Estimated by a model fitted to DFT

Diffusing Ag interstitials with charge 0 in α-Al2O3 was studied in ML-HSE06, where its energy barrier for diffusion (excluding formation) equals 1.27 eV.
Mn(Si) diffusing via V(Si) in the -1 charge state in Si (Fd-3m) (diamond-cubic) was studied in ML-predicted HSE06, where its long-range migration barrier equals 1.46 eV.
Within ML-r2SCAN, Re_B with a neighbouring V_B, q = +1 in zinc-blende BAs is found to have a migration barrier of 3.88 eV.
The interstitial Mo atom in the +6 charge state in In2O3 (bixbyite) was studied in ML-estimated r2SCAN, where its rate-limiting migration barrier equals 1.79 eV.
Within ML-predicted r2SCAN, the 0 state of the Au interstitial in C (Fd-3m) (diamond-cubic) is found to have a migration enthalpy of 4.52 eV.
Within ML-estimated r2SCAN, vacancy-mediated hafnium diffusion in AlN (P63mc) (wurtzite, on Al's site, paired with a vacancy of Al, charge -2) is found to have a migration barrier of 2.7 eV.
The 0 state of vacancy-mediated Te_O (V_O partner) in β-Ga2O3 was studied in ML-estimated HSE06, where its energy barrier for diffusion (excluding formation) equals 4.04 eV.
W_int [+2] in SrTiO3 (I4/mcm) (tetragonal) was studied in estimated HSE06, where its diffusion barrier equals 1.92 eV.
Within estimated HSE06, Mo migration by the vacancy mechanism in ZnTe (F-43m) (zinc-blende, on Zn's site, paired with a vacancy of Zn, charge -1) is found to have a rate-limiting migration barrier of 1.73 eV.
Within ML-HSE06, Lu substituting Si and migrating via a Si vacancy, q = +3 in SiC (F-43m) (3C) is found to have a kinetic barrier to long-range diffusion of 6.06 eV.
Within surrogate r2SCAN, Re migration by the interstitial mechanism in SnO (P4/nmm) (tetragonal, charge +1) is found to have a migration barrier of 1.28 eV.
Ir-site Hf with an adjacent Ir vacancy in Ir (fcc) was studied in ML-estimated r2SCAN, where its rate-limiting migration barrier equals 2.52 eV.